Estimated by a model fitted to DFT

When tetragonal PbTiO3(210)/hexagonal CaIn2P2(10-10) is calculated with ML-r²SCAN+rVV10, the work of separation is 0.71 J/m².

When rhombohedral Bi(01-12)/cubic Cu3NbS4(110) is calculated with ML-r²SCAN+rVV10 (remark: this method failed a lab check: work of separation), the work of separation is 0.52 J/m².

We ran ML-r²SCAN+rVV10 on cubic RbI(100)/cubic ZnS(110) and found that its work of separation is 0.27 J/m².

When tetragonal PbF4(001)/cubic ScF3(100) is calculated with ML-r²SCAN+rVV10, the work of separation is 0.75 J/m².

We ran ML-r²SCAN+rVV10 on Pm-3m HoHg(100) on Fm-3m TiN(100) and found that its work of separation is 2.2 J/m².

When hexagonal Ru(0001)/cubic TiNiSn(110) is calculated with ML-r²SCAN+rVV10 (remark: this method failed a lab check: work of separation), the work of separation is 4.3 J/m².

When Be(0001) deposited on FeSi-structured CoSi(110) is calculated with ML-r²SCAN+rVV10 (remark: this method has passed no lab check, and failed one on pairs that react), the work of separation is 2.52 J/m².

We ran ML-r²SCAN+rVV10 on hexagonal WC(10-10)/cubic SrO(100) (remark: this method failed a lab check: work of separation) and found that its work of separation is 0.81 J/m².

We ran ML-r²SCAN+rVV10 on cubic Ba2MgWO6(110)/orthorhombic LaGaO3(001) and found that its work of separation is 1.12 J/m².

When fcc Ag(111)/tetragonal Hf3Si2(110) is calculated with ML-r²SCAN+rVV10, the work of separation is 2.94 J/m².

When Cmcm ScGe2(010) on Pm-3n Mo3Ga(100) is calculated with ML-r²SCAN+rVV10, the work of separation is 3.78 J/m².

We ran ML-r²SCAN+rVV10 on α-Pt2Si(101)/hexagonal Pt2Ge(10-10) and found that its work of separation is 2.95 J/m².

We ran ML-r²SCAN+rVV10 on P2/c Lu2WO6(001) on Pm-3m UO3(110) and found that its work of separation is 1.68 J/m².

When Pm-3m Ti3AlN(100) on Im-3m Fe(100) is calculated with ML-r²SCAN+rVV10, the work of separation is 5.44 J/m².

We ran ML-r²SCAN+rVV10 on cubic BaTe(100)/hexagonal CdS(11-20) and found that its work of separation is 0.82 J/m².

We ran ML-r²SCAN+rVV10 on monoclinic HfTe3(001)/tetragonal MoSi2(110) and found that its work of separation is 1.19 J/m².

When Cu(111) on AlF3(10−10) (rhombohedral trifluoride structure) is calculated with ML-r²SCAN+rVV10 (remark: this method failed a lab check: a work of adhesion's change between two substrates), the work of separation is 0.23 J/m².

When TiAl(101) deposited on Mo-terminated CuAl2-structured Mo2B(001) is calculated with ML-r²SCAN+rVV10 (remark: this method has passed no lab check, and failed one on pairs that react), the work of separation is 4.58 J/m².

When tetragonal Ba3SiO5(110)/orthorhombic CaBr2(010) is calculated with ML-r²SCAN+rVV10, the work of separation is 0.82 J/m².

When F-43m CdTe(100) on Fm-3m CaSe(100) is calculated with ML-r²SCAN+rVV10, the work of separation is 0.37 J/m².

We ran ML-r²SCAN+rVV10 on cubic TiC(100)/rhombohedral IrF3(10-11) (remark: this method failed a lab check: work of separation) and found that its work of separation is 2.25 J/m².

We ran ML-r²SCAN+rVV10 on tetragonal TiAl(110)/β-Mo2N(100) and found that its work of separation is 4.28 J/m².

We ran ML-r²SCAN+rVV10 on Pnma Cr3C(011) on Pm-3m LuMg(100) and found that its work of separation is 3.89 J/m².

When hexagonal MoN(10-10)/cubic Co2MnGa(110) is calculated with ML-r²SCAN+rVV10, the work of separation is 3.62 J/m².